Task: estimate the ML-hybrid DFT (HSE06) result for TiVSbAsO$_{8}$ [Pmna].
Answer: estimated smallest valence-to-conduction band separation at the same k-point 2.8 eV